Surrogate-model predictions for possibly hypothetical materials.

ML-r2SCAN+rVV10 shifted to the HSE06 gap gives RbAgUTe₃ in Cmcm a direct absorption edge (α = 1 μm⁻¹) of 1.78 eV. ML-r2SCAN shifted to the HSE06 gap predicts that BeCdS2 in R32 has a direct absorption edge (α = 1 μm⁻¹) of 3.42 eV. ML-r2SCAN+rVV10 shifted to the HSE06 gap predicts that P₁₂H₁₀MgO₅S in C2/c has a direct absorption edge (α = 1 μm⁻¹) of 3.71 eV. ML-r2SCAN shifted to the HSE06 gap predicts that Rb₄TiCd₂Sn₂O₆F₈ in P1 has a direct absorption edge (α = 1 μm⁻¹) of 4.62 eV.